Calculated results with some random noise added

monoclinic HfO2 (P21/c), interstitial H beside F replacing an O atom
functional: approximate HSE06
E(+2/0) − E_VBM: 3.46 eV